Machine-learning estimates:

formula	symmetry	functional	static dielectric constant κ
triclinic Sc2Zn3Sn3Au8S16	P-1	ML-r²SCAN	10.3